tetragonal WCu8 (space group #139), Cu vacancy diffusion, path: the easiest
functional: ML-r2SCAN on a learned potential's paths
diffusion barrier: 0.72 eV

In0.125Ga0.875As0.125Sb0.875/In0.125Al0.875As0.5Sb0.5 interface on a (001) GaSb substrate
functional: ML-HSE06 with spin–orbit coupling
remark: this method failed a lab check
conduction band offset ΔE_c (positive if lower in the first layer): 0.43 eV

BVO4 (space group Pbcn)
functional: ML-r2SCAN+rVV10
shear modulus μ: 33.6 GPa

In0.1875Al0.3125Ga0.5Sb/In0.125Al0.875As0.5625Sb0.4375 interface on a (001) AlSb substrate
functional: ML-HSE06 with spin–orbit coupling
remark: this method failed a lab check
conduction band offset ΔE_c (positive if lower in the first layer): -0.06 eV